Machine-learning estimates for known or invented materials:

| Crystal | Symmetry | Method | ω$_{p}$ [eV] |
|---|---|---|---|
| Ca$_{2}$Zn$_{5}$Al | Cmcm | ML-r2SCAN | 4.1 |